Output of a DFT surrogate for known or invented materials:

When La<sub>3</sub>Ge<sub>3</sub>PtAu [R-3m, No. 166] is calculated with ML-DFT (r2SCAN), the atomic volume is 24.4 Å³ per atom. When NiNa<sub>2</sub>C<sub>2</sub> [P-3m1, No. 164] is calculated with ML-r2SCAN+rVV10, the atomic volume is 16.3 Å³ per atom. When Ga<sub>12</sub>Sc<sub>11</sub>LaN<sub>24</sub> [Pm, No. 6] is calculated with ML-hybrid DFT (HSE06), the atomic volume is 12.8 Å³ per atom. When RhAl<sub>12</sub>Co<sub>3</sub> [P4/mmm, No. 123] is calculated with ML-DFT (r2SCAN), the atomic volume is 14.2 Å³ per atom. We ran ML-DFT (r2SCAN) on ScTaPt2 [Amm2] and found that its atomic volume is 17.4 Å³ per atom. We ran ML-DFT (r2SCAN) on CaMg4Ta2 [R-3m] and found that its atomic volume is 23.2 Å³ per atom. We ran ML-r2SCAN+U on Li2Sc3MnCoAgO8 [C2/c] and found that its atomic volume is 10.9 Å³ per atom. When Ba2Ir2I [P-6m2] is calculated with ML-DFT (r2SCAN), the atomic volume is 32.3 Å³ per atom. When Pb<sub>2</sub>BaCu<sub>2</sub>O<sub>4</sub> [P2<sub>1</sub>/c, No. 14] is calculated with ML-r2SCAN+rVV10, the atomic volume is 17.5 Å³ per atom. We ran ML-r2SCANh on Sn<sub>2</sub>AgNa<sub>3</sub>O<sub>6</sub> [C2/m, No. 12] and found that its atomic volume is 12.3 Å³ per atom. We ran ML-r2SCAN+rVV10 on TaTiIr4 [Immm] and found that its atomic volume is 14.8 Å³ per atom. We ran ML-r2SCAN+rVV10 on Sc<sub>3</sub>LaC<sub>3</sub> [P2<sub>1</sub>3, No. 198] and found that its atomic volume is 15.6 Å³ per atom.